## LuTh$_{3}$C$_{4}$ (lutetium thorium carbide) (Cm)
ML-r²SCAN results
ΔE$_{f}$: -0.3 eV/atom

## barium orthostannate (I4/mmm)
ML-r²SCAN results
electron effective mass: 0.4 m_0

## Bi(0001)/Ta$_{2}$B(101) (CuAl2 structure) interface
ML-r²SCAN+rVV10 results
remark: this method failed a lab check
work of separation: 2.1 J/m²

## amorphous Ta$_{0.76}$Nb$_{0.14}$Ga$_{0.1}$O$_{2.4}$
ML-r²SCAN with HSE06's shift results
remark: a learned potential made the glass; this method failed a lab check
estimated Tauc optical gap: 4.5 eV

## amorphous S$_{6}$Sb$_{21}$Se$_{21}$Te$_{52}$
an ML model of a learned potential results
mass per unit volume: 5.5 g cm⁻³

## TaRu/6H-SiC(000-1)
ML-r²SCAN with HSE06 band edges results
remark: this method failed a lab check
n-type Schottky barrier: 1.0 eV

## Pt$_{4}$CrCo intermetallic (P4/mmm)
ML-r²SCAN results
bare plasma frequency ω$_{pl}$: 5.5 eV

## (11-20)-oriented Fe$_{12}$Ge$_{3}$SbC$_{2}$ surface (P-3m1)
ML-r²SCAN+rVV10 results
work function: 4.4 eV

## Sc in Cu at 500 K
ML-r²SCAN results
Gibbs energy of GB segregation: -0.8 eV

## β-Ga$_{1.25}$Al$_{0.75}$O$_{3}$/β-AlGaO$_{3}$ heterojunction, pseudomorphic on β-Al$_{1.25}$Ga$_{0.75}$O$_{3}$(001)
an ML model of a dielectric-dependent hybrid + spin-orbit coupling results
remark: this method failed a lab check
valence band offset (β-Al$_{0.75}$Ga$_{1.25}$O$_{3}$ relative to β-AlGaO$_{3}$): 0.0 eV

## CsZnScF6 (P-31c), (10-10) surface, from the bulk band edges
ML-HSE06 results
VBM depth below vacuum: 9.1 eV

## ZrRu/ZnS(110)
ML-r²SCAN with HSE06 band edges results
remark: this method failed a lab check
n-type Schottky barrier: 1.0 eV

## Cs$_{3}$TlCu$_{2}$Se$_{2}$O$_{10}$ (I4/mmm), 300 K
ML-r²SCAN results
lattice thermal conductivity κ$_{l}$ in the absence of isotopic disorder: 0.6 W/mK

## Pm-3m Na3OCl(110) on Fm-3m MgSe(100)
ML-r²SCAN+rVV10 results
remark: this method failed a lab check
work of separation: 0.4 J/m²

## Na$_{11}$Ti$_{5}$O$_{16}$ (sodium titanium oxide) (P-1)
ML-r²SCAN results
ΔE$_{f}$: -2.5 eV/atom

## Ag16ZnGa6B8PoS32 (I-4)
ML-HSEsol results
ΔE$_{f}$: -0.4 eV/atom